Surrogate-model predictions

α-Al2O3, first-neighbour pair formed by an extra Ni atom between lattice sites and interstitial Cu by estimated HSE06 (remark: shallow levels aren't counted) -> position of the +2/+1 level above the VBM 3.86 eV
ZnTe in F-43m, H migration by the interstitial mechanism, zinc-blende, charge +1 by ML-HSE06 -> migration enthalpy 0.5 eV
wurtzite AlN, single Mn atom replacing Al immediately neighbouring Mg at a site normally held by Al by surrogate HSE06 -> binding energy (positive if they attract) (Fermi level at the conduction band's bottom) -0.56 eV
Au, Pt_Au bound to a nearest-neighbour Au vacancy, fcc by surrogate r2SCAN -> migration barrier 1.15 eV
germanium, Al on Ge's site next to interstitial Cr by ML-HSE06 (remark: shallow levels aren't counted) -> ε(+1/0) referenced to the valence band edge 0.41 eV
bulk 2H-MoS2, H interstitial with charge +1 by ML-estimated r2SCAN -> migration enthalpy 0.6 eV
diamond cubic Si in Fd-3m, Cu_i-H_i pair by ML-HSE06 (remark: shallow levels aren't counted) -> energy of the +2/0 transition below the conduction band bottom 1.1 eV
bixbyite Sc2O3, Mn_int, q = +2 by ML-predicted r2SCAN -> migration barrier 1.63 eV
bulk 2H-WSe2, nearest-neighbor pair of a Mo atom occupying a W site and a Cu_W substitution by surrogate HSE06 -> binding energy evaluated at the valence band's top -0.04 eV
rhombohedral YOF, diffusing Bi interstitials in the +1 charge state by ML-r2SCAN -> migration energy 1.62 eV
orthorhombic Si2N2O, nearest-neighbour configuration of the Ni interstitial and Ga occupying one Si site by estimated HSE06 -> binding energy (positive if they attract) (Ga_Si(-1) + Ni_i(-2) → Ga_Si–Ni_i(-3)) -0.71 eV
4H-SiC in P63mc, hafnium at a silicon site next to oxygen replacing a carbon atom by ML-HSE06 -> energy released by the reaction Hf_Si(0) + O_C(0) → Hf_Si–O_C(0) 1.41 eV
SiGe, ordered as zinc blende (the real alloy is random), As on Si's site next to N on Si's site by surrogate HSE06 -> binding energy (positive if they attract) (between neutral defects) 0.9 eV
bromellite (BeO), B on Be's site next to interstitial Cl by surrogate HSE06 -> binding energy with the Fermi level at the conduction band's bottom -0.46 eV
MgO in Fm-3m, P migration by the interstitial mechanism, rock-salt, charge +1 by estimated r2SCAN -> diffusion barrier 1.59 eV
GaSb, Zr interstitial [+2], zinc-blende by surrogate HSE06 -> migration barrier 1.62 eV